Machine-learning estimates, not calculations

## α-Al<sub>2</sub>O<sub>3</sub> (No. 167), Cl–S defect pair (Cl<sub>O</sub>–S<sub>O</sub>)
ML-estimated HSE06 results
binding energy E<sub>b</sub> (Cl<sub>O</sub><sup>+</sup> + S<sub>O</sub><sup>+</sup> ⇌ (Cl<sub>O</sub>–S<sub>O</sub>)<sup>2+</sup>, energy cost of separating the pair): 0.12 eV